Ba2Mg3SnRh (R3m) | ML-r2SCAN | resistivity at 300 K: 64 μΩ cm
ordered Ga0.125Al0.875 (Fm-3m) | ML-PBEsol + SOC | resistivity at 300 K: 4.00 μΩ cm
CuPtGa (P-62m) | ML-PBEsol + SOC | resistivity at 300 K: 13.5 μΩ cm
BaGa8Cu5Ag3Pd4 (Cmc2_1) | ML-r2SCAN | resistivity at 300 K: 29.3 μΩ cm